Estimates for ideal, clean interfaces

| compound | functional | remark | ideal work of separation (W_sep) [J/m^2] |
|---|---|---|---|
| ditantalum silicide (112)/indium oxyfluoride (100) | estimated r2SCAN+rVV10 | this method failed a lab check: work of separation | 3.3 |
| molybdenum (100)/silver tetrafluoroaurate (100) | estimated r2SCAN+rVV10 | this method failed a lab check: work of separation | 4.28 |
| P42/nmc ZrO2(100) on R-3m Sb2Te3(0001) | estimated r2SCAN+rVV10 | - | 0.48 |
| hexagonal cobalt (0001)/sodium tetrafluoroaluminate (010) | estimated r2SCAN+rVV10 | this method failed a lab check: work of separation | 0.31 |
| hexagonal carbon (0001)/copper gallium oxide (011̄2) | estimated r2SCAN+rVV10 | this method failed a lab check: work of separation | 0.38 |
| magnesium diboride (101̄1)/tantalum carbide (100) | estimated r2SCAN+rVV10 | - | 2.07 |
| SrNbO₃ (010)/neodymium metaborate (101̄) | estimated r2SCAN+rVV10 | this method failed a lab check: work of separation | 1.47 |
| copper vanadium selenide (100)/lithium fluoride (100) | estimated r2SCAN+rVV10 | - | 0.42 |
| technetium (0001)/Sr₂Sn (001) | estimated r2SCAN+rVV10 | this method failed a lab check: work of separation | 1.93 |
| I4/mmm In(110) on I4/mcm Mo5Ge3(100) | estimated r2SCAN+rVV10 | - | 1.78 |
| ZrIr₃ (111)/magnesium bromide (0001) | estimated r2SCAN+rVV10 | this method failed a lab check: work of separation | 0.46 |
| P63/mcm Y5Si3(0001) on P63/mmc MoS2(0001) | estimated r2SCAN+rVV10 | this method failed a lab check: work of separation | 1.41 |